Estimates from a network trained on simulations (not calculations).

Calculations on Cu₃Au(111) with an Ir(111) overlayer with ML-r²SCAN+rVV10 (remark: this method failed a lab check) yield a work of separation of 4.03 J/m^2.